Crystal, Space group, System, Theory, Result
YNb2, P6_3/mmc, -, ML-DFT-r2SCAN, transverse wave speed c_T 1.97 km s⁻¹
ScHSe, P6_3/mmc, -, ML-r2SCAN shifted to the HSE06 gap, RI (long-wavelength limit) 3.10
BaFe(SeO4)2, P-1, at 300 K, ML-r2SCAN+U, off-diagonal contribution to lattice thermal conductivity in percent 16.3
La14Ho12Cu3Se20S9, C2/m, -, ML-DFT-r2SCAN, interband ε_2 at 5 eV 6.72
Sc8Ni2Cd, Immm, -, ML-DFT-r2SCAN, bare Drude plasma energy 1.92 eV
Cr2CdP3O12, P-1, at 300 K, ML-r2SCAN+U, lattice thermal conductivity κ_L 2.08 W m-1 K-1
Li3OsO4, P2/c, -, ML-DFT-r2SCAN, dimensionless Fröhlich hole–phonon coupling constant 5.1
CsAsF6, R-3, -, ML-DFT-r2SCAN, Debye temp. 163 K
Pd2GaIr, I4/mmm, -, ML-DFT-r2SCAN, transverse wave speed c_T 2.26 km s⁻¹
Ni6Pd4Rh2W3N9, P4mm, -, ML-DFT-r2SCAN, DOS(E_F) (with SOC) 0.368 per eV per atom
ScTePS2, Fdd2, -, ML-r2SCAN shifted to the HSE06 gap+SOC, estimated absorption threshold measured from the band-gap energy 0.176 eV
Sr3Sc2O5F2, I4/mmm, neutral O vacancy (VO), ML-DFT-r2SCAN, net magnetic moment of the vacancy supercell relative to the pristine supercell 0.001 μB
SrGeN2, P2_1/c, -, ML-r2SCAN shifted to the HSE06 gap, index of refraction at 589 nm 2.22
Li2Sc4VCuS10, Imm2, -, ML-r2SCAN shifted to the HSE06 gap, index of refraction at 589 nm 2.69
TiH5C2PO3, Cc, -, ML-r2SCAN+rVV10 and r2SCAN, maximum piezoelectric energy-harvesting figure of merit (FOM) 0.79 GPa
NMgNiAl, F-43m, -, ML-DFT-r2SCAN, interband ε_2 at 0.75 eV 26.0